- MgRhSn2C (P4/mmm): ML-r²SCAN resistivity times mean free path along worst axis 17 ×10⁻¹⁶ Ω m²